Formula & Symmetry & Method & Result \\
\hline
NdYBiN2 & I-4 & ML-r²SCAN, quasi-harmonic to first order & mean linear thermal expansion at 300 K by r2SCAN 9.5 10⁻⁶/K \\
HfSi3Ge2O12 & P2_1/c & ML-r²SCAN, quasi-harmonic to first order & mean linear thermal expansion at 300 K by r2SCAN 2.7 10⁻⁶/K \\
Ca10In3Sn3 & P-62m & ML-r²SCAN+rVV10, quasi-harmonic to first order & mean linear thermal expansion at 300 K by r2SCAN 15.7 10⁻⁶/K \\
Sn3O4 & I4/mmm & ML-r²SCAN, quasi-harmonic to first order & mean linear thermal expansion at 300 K by r2SCAN 8.3 10⁻⁶/K \\
V5Ge3 & P6_3/mcm & ML-DFT (r2SCAN) & mean linear thermal expansion at 300 K 9.8 ppm/K \\
FeIr & P4/mmm & ML-DFT (r2SCAN) & mean linear thermal expansion at 300 K 8.8 ppm/K \\
Th3P4 & R-3m & ML-r²SCAN, quasi-harmonic to first order & mean linear thermal expansion at 300 K by r2SCAN 8.6 10⁻⁶/K \\
GaFe7O11 & Pbca & ML-r²SCAN+U & mean linear thermal expansion at 300 K 7.3 ppm/K \\
SbB2 & P21212 & ML-DFT (r2SCAN) & mean linear thermal expansion at 300 K 5.2 ppm/K \\
SrSc7Cu2S8 & R-3m & ML-r²SCAN+rVV10 & mean linear thermal expansion at 300 K 12.6 ppm/K \\
ScCrTeO6 & P6_322 & ML-r²SCAN, quasi-harmonic to first order & mean linear thermal expansion at 300 K by r2SCAN 5.1 10⁻⁶/K \\
YCu2 & I4/mmm & ML-r²SCAN, quasi-harmonic to first order & mean linear thermal expansion at 300 K by r2SCAN 15.9 10⁻⁶/K \\